Predictions of a model fitted to DFT (not simulated directly):

We ran ML-DFT (r2SCAN) on InGeSbPd10 in Cmmm, no. 65 and found that its estimated band gap is 0.00 eV.
We ran ML-DFT (r2SCAN) on Y5Nb2O12 in C2/m, no. 12 and found that its estimated band gap is 0.53 eV.
We ran ML-r2SCAN+rVV10 on Ca2(VO4)(OH) in P-1, no. 2 and found that its estimated band gap is 3.92 eV.
We ran ML-DFT (r2SCAN) on Sc2PdGa in Fm-3m and found that its estimated band gap is 0.00 eV.
When CrRu2Rh2 in R-3m, no. 166 is calculated with ML-DFT (r2SCAN), the estimated band gap is 0.00 eV.
We ran ML-DFT (r2SCAN) on YMn6Si6 in Amm2, no. 38 and found that its estimated band gap is 0.00 eV.
We ran ML-r2SCAN+rVV10 on Th5Cu6Au4 in Cmme, no. 67 and found that its estimated band gap is 0.00 eV.
We ran ML-DFT-PBEsol on Ni3RhSe4 in P-43m, no. 215 and found that its estimated band gap is 0.00 eV.